# Estimates from a network trained on simulations for materials that may not exist

Compound  Space group  Case  Theory  Surface energy [J/m2]
Nb15Sc4Ti5  #65  (010) surface  ML-r2SCAN+rVV10  1.98
Co6Ge6La  #191  (21-31) surface  ML-r2SCAN meta-GGA  1.30
AcO5Pu  #71  (100) surface  ML-r2SCAN meta-GGA  0.46
C2Re3Tc  #187  (10-10) surface  ML-r2SCAN meta-GGA  3.60
cadmium(II) chloride (CdCl2)  #122  (102) surface  ML-r2SCAN+rVV10  0.28
Ac4O7Pd  #12  (111) surface  ML-r2SCAN meta-GGA  0.85
N9Nb2Ti7  #166  (10-11) surface  ML-DFT-LDA  2.56
In2Li2Se6Si  #9  (010) surface  ML-r2SCAN+rVV10  0.50